ML-HSE06 hybrid DFT gives Er on the Cu site in stannite-type CdCu2GeTe4 (remark: further charges may be stable; 4f levels left out) a transition level above valence band (+1/0) of 0.59 eV.
an ML model of the study of adsorption in HSE06+D4 (starting from r²SCAN's structures) predicts that the (100) monoclinic Na5Co2Hf4 surface (P2/m) has an adsorption energy of H by HSE06+D4 of -0.44 eV.
an ML model of a dielectric-dependent hybrid+SOC gives the β-Al1.5Ga0.5O3/β-Al1.25Ga0.75O3 interface grown on β-Al0.25Ga1.75O3(001) (remark: this method failed a lab check) a hole barrier from the first layer into the second of -0.08 eV.
ML-HSE06 hybrid DFT gives a H interstitial defect in tetragonal copper magnesium tin selenide (Cu2MgSnSe4) (I-4) (remark: further charges may be stable) a transition level above valence band (+1/0) of 0.94 eV.
ML-r²SCAN+rVV10 predicts that glassy SiMgON (32.2 at.% Si, 3.6 at.% Mg, 56.5 at.% O and 7.7 at.% N) (remark: a learned potential made the glass) has a density of 2.41 g/cm³.
ML-r2SCAN meta-GGA gives crystalline W3YN4 on amorphous ZrO2 (remark: a learned potential made the glass) a unrelaxed work of separation of 2.28 J/m².
ML-r²SCAN+rVV10 with HSE06 band edges predicts that P63/mmc NbSe2(0001) on Fm-3m SrS(100) (remark: this method failed a lab check) has an electron barrier of 2.97 eV.
ML-r2SCAN meta-GGA gives Sr5Ca5As6 (P4mm) an estimated band gap of 0.00 eV.
ML-RPBE gives the (001) tetragonal Y10Te19 surface (P42/n) an adsorption energy of N by RPBE of 1.02 eV.
ML-r2SCAN meta-GGA gives the (11-1) monoclinic IrNb6Ta surface (P2/m) a work function of 3.83 eV.
ML-r2SCAN meta-GGA gives the (201) tetragonal C2FeRhIr2Al2 surface (P-4m2) a work function of 4.77 eV.
ML-r2SCAN meta-GGA gives tetragonal Au4Mg4Ba5 (I4/m) a formation energy of -0.52 eV per atom.
ML-HSE06 hybrid DFT predicts that F on the S site in orthorhombic MnAg2GeS4 (Pmn21) (remark: further charges may be stable) has a transition level above valence band (+1/0) of 1.36 eV.
ML-r²SCAN+rVV10 gives glassy indium germanium tin oxide (Ge/(In+Ge+Sn) = 0.22, Sn/(In+Ge+Sn) = 0.12) (remark: a learned potential made the glass) a formation energy of -1.77 eV/atom.
ML-r²SCAN+rVV10 gives the hexagonal Zr(0001)/cubic CdTe(100) interface (remark: this method failed a lab check) a work of separation of 2.16 J/m².
an ML model of a learned potential gives glassy Se-Sb-As-Ge (28 at.% Sb, 13 at.% As and 11 at.% Ge, balance Se) a density of 4.93 g/cm³.